Estimates, from a fitted model

# ML-estimated formation enthalpy [eV/atom]; ML-estimated modulus of compression [gigapascals]; ML-estimated room-temperature thermal conductivity [W m⁻¹ K⁻¹]; ML-estimated melting point [kelvins]
scandium silicide (Sc₃Si) = -0.62 75 3.90 1867
indium dibromide = -0.9 12.7 1.12 545
Gd2Ni2Pb = -0.50 77 17.1 1350
bismuth germanide (Bi₀.₉₅Ge₀.₀₅) = 0.03 37.7 6.8 510
zirconium tin selenide (Zr₂Sn₃Se₁₀) = -0.9 34.1 3.02 1122
Y₂S₄O₁₁ = -2.2 22.9 2.52 783
Na₂SeS₄ = -0.61 17.9 1.15 529
Si₃Au = 0.01 115 14.6 1072
intermetallic W₃Ru = 0.05 324 19.1 2678
intermetallic La₆Ni₂₁Sn₂Zr₃ = -0.47 120 9.9 1459
KHSe₃O₁₀ = -0.9 23.4 1.53 535
nickel phosphide (Ni₄P₃) = -0.51 170 17.4 1327
sodium gallium hydride (Na₃GaH₆) = -0.18 19.1 2.27 583
intermetallic La₃Pt = -0.69 42.6 2.90 1314
BaCO2 = -2.2 53 2.54 1361
intermetallic Hf₅Pd₃ = -0.57 139 19.2 1859
RbC3 = 0.12 23.9 8.1 1036
intermetallic LaRu₅ = 0.01 181 16.2 1939
intermetallic TiCu₈ = -0.02 137 45.1 1245
magnesium iron oxide (Mg₀.₁₇Fe₀.₈₃O) = -1.8 156 4.67 1737
intermetallic Mg₂Pd = -0.51 67 65 1085
Ag₂Fe₀.₉₅Ni₀.₀₅SnSe₄ = -0.30 47.3 0.69 966
Li₃GeS₂ = -1.1 35.8 2.54 1100
Na2W2Se4S = -0.8 37.6 1.81 1194
scandium yttrium oxide (Sc₃Y₁₃O₂₄) = -3.9 155 7.8 2577
rhenium tetrabromide = -0.47 13.4 1.33 582
Ag3BiS3 = -0.21 32.2 0.284 840
AsH₈CP₃O₄ = -0.78 13.4 1.43 410
cesium mercury bromide (CsHg₂Br₄) = -1.0 12.9 0.259 573
Zr₂P₂O = -2.0 130 5.1 2072
intermetallic HfAl₁.₃Zn₁.₇ = -0.44 108 42.5 1516
Ba₃Li₄Ta₆P₂O₂₅ = -3.0 97 1.54 1715